{"formula": "amorphous (ZnO)0.919(Ga2O3)0.081", "xc": "ML-r2SCAN+rVV10", "remark": "a learned potential made the glass", "formation energy relative to the pure elements [eV atom⁻¹]": -1.62}
{"formula": "C4 Ir1 Ti3", "sg": "Cmmm", "case": "(201) surface plane", "xc": "an ML model of the study of adsorption in HSE06+D4 (starting from r2SCAN+rVV10's structures)", "energy of adsorption of oxygen from D4-corrected HSE06 [eV]": 0.31}
{"formula": "amorphous (SiO2)0.529(SrO)0.413(La2O3)0.058", "xc": "ML-DFT-r2SCAN", "remark": "a learned potential made the glass", "energy of formation (E_form) [eV atom⁻¹]": -3.21}
{"formula": "Ca2Sr3Si4", "sg": "P21/c", "xc": "ML-DFT-r2SCAN", "free-carrier plasma frequency [eV]": 1.43}
{"formula": "SrMgP3O2N5", "sg": "P21/c", "case": "C on N's site", "xc": "ML-DFT-HSE06", "remark": "further charges may be stable", "(0/−1) CTL above the VBM [eV]": 2.09}
{"formula": "a-ZrO2 with a crystalline SiTi metal gate, with 7 O/nm² at the interface", "xc": "ML-DFT-r2SCAN", "remark": "a learned potential made the glass", "unrelaxed W_sep [J/m²]": 3.41}
{"formula": "Mo8P5 on AlGaN2(000-1)", "xc": "ML-DFT-r2SCAN", "interfacial energy [J/m²]": 1.86}
{"formula": "amorphous Sb32Se23S45 (at.%)", "xc": "ML-r2SCAN+D3", "remark": "a learned potential made the glass", "energy of formation (E_form) [eV atom⁻¹]": -0.12}